Estimates from a network trained on simulations

melt-quenched amorphous SiO₂–MgO–Al₂O₃ (55.1 mol% SiO₂, 36.8 mol% MgO, 8.1 mol% Al₂O₃); ML-r²SCAN with HSE06's shift (remark: a learned potential made the glass; this method failed a lab check); estimated Tauc gap 6.03 eV
melt-quenched amorphous HfO₂–Nb₂O₅–Ta₂O₅ (68.4 mol% HfO₂, 19.1 mol% Nb₂O₅, 12.5 mol% Ta₂O₅); ML-r²SCAN with HSE06's shift (remark: a learned potential made the glass; this method failed a lab check); estimated Tauc gap 4.39 eV
melt-quenched amorphous Ge₁₉As₂₆Se₅₅ (at.%); ML-r²SCAN with HSE06's shift (remark: a learned potential made the glass; this method failed a lab check); estimated Tauc gap 1.59 eV
melt-quenched amorphous SiO₂–ZrO₂–B₂O₃ (69.5 mol% SiO₂, 23.5 mol% ZrO₂, 7 mol% B₂O₃); ML-r²SCAN with HSE06's shift (remark: a learned potential made the glass; this method failed a lab check); estimated Tauc gap 5.98 eV
amorphous Hf66Zr15Sc12Ti7 oxide; ML-r²SCAN with HSE06's shift (remark: a learned potential made the glass; this method failed a lab check); estimated Tauc gap 4.57 eV
amorphous As14Sb11Te75; ML-r²SCAN with HSE06's shift (remark: a learned potential made the glass; this method failed a lab check); estimated Tauc gap 0.55 eV
melt-quenched amorphous ZrO₂–Ta₂O₅–SiO₂–Nb₂O₅ (57.7 mol% ZrO₂, 23.7 mol% Ta₂O₅, 14.1 mol% SiO₂, 4.5 mol% Nb₂O₅); ML-r²SCAN with HSE06's shift (remark: a learned potential made the glass; this method failed a lab check); estimated Tauc gap 4.70 eV
amorphous Ge11Si5S84; ML-r²SCAN with HSE06's shift (remark: a learned potential made the glass; this method failed a lab check); estimated Tauc gap 2.44 eV
melt-quenched amorphous Nb₁₆Ge₆Te₇₈ (at.%); ML-r²SCAN with HSE06's shift (remark: a learned potential made the glass; this method failed a lab check); estimated Tauc gap 0.78 eV
melt-quenched amorphous B₀.₆₄Mg₀.₃₆O₀.₆₃N₀.₄₆; ML-r²SCAN with HSE06's shift (remark: a learned potential made the glass; this method failed a lab check); estimated Tauc gap 5.09 eV
melt-quenched amorphous Ge₅₄As₂₃Te₂₃ (at.%); ML-r²SCAN with HSE06's shift (remark: a learned potential made the glass; this method failed a lab check); estimated Tauc gap 0.37 eV
melt-quenched amorphous Si₀.₇Zr₀.₃O₀.₇₄N₀.₈₄; ML-r²SCAN with HSE06's shift (remark: a learned potential made the glass; this method failed a lab check); estimated Tauc gap 3.67 eV